Estimates from a network trained on simulations for known or invented materials (not simulated directly)

1. LaRh$_{2}$Zn (R$\bar{3}$m): ML-r2SCAN hyperbolic bandwidth 0.00 eV
2. LaMnZn$_{2}$ (Pmmn): ML-r2SCAN hyperbolic bandwidth 0.00 eV
3. TiVMoMn (P4mm): ML-r2SCAN hyperbolic bandwidth 0.00 eV
4. CoBa$_{2}$ (P2$_{1}$/c): ML-r2SCAN+rVV10 hyperbolic bandwidth 0.00 eV
5. Y$_{3}$Ir$_{2}$Ge$_{4}$ (C2/m): ML-r2SCAN hyperbolic bandwidth 0.00 eV
6. Mg$_{2}$Rh$_{3}$B$_{5}$ (Cmc2$_{1}$): ML-r2SCAN hyperbolic bandwidth 0.00 eV
7. LaPdBAu (R$\bar{3}$m): ML-r2SCAN hyperbolic bandwidth 0.00 eV
8. Ca$_{2}$Cu$_{3}$Ti (P6$_{3}$/mmc): ML-r2SCAN hyperbolic bandwidth 0.00 eV
9. Ta$_{2}$Al$_{3}$In (P6$_{3}$/mmc): ML-r2SCAN hyperbolic bandwidth 0.00 eV
10. Ba$_{2}$Y$_{3}$Zn$_{2}$In$_{2}$Pt$_{8}$ (R3m): ML-r2SCAN hyperbolic bandwidth 0.00 eV
11. TiRu$_{3}$Ag$_{2}$ (Pmc2$_{1}$): ML-r2SCAN hyperbolic bandwidth 0.00 eV
12. Ba6Sr9Mn8In12Ag20 (R-3m): ML-r2SCAN hyperbolic bandwidth 0.00 eV
13. Ti$_{6}$NbRh$_{5}$ (Immm): ML-r2SCAN hyperbolic bandwidth 0.00 eV
14. Ca2Nb3V3Ni6S6 (P63/mcm): ML-r2SCAN hyperbolic bandwidth 0.00 eV
15. CaRhSb (Pnma): ML-r2SCAN hyperbolic bandwidth 0.00 eV
16. Sc$_{6}$SiP$_{3}$Se$_{2}$ (C2/m): ML-r2SCAN hyperbolic bandwidth 0.00 eV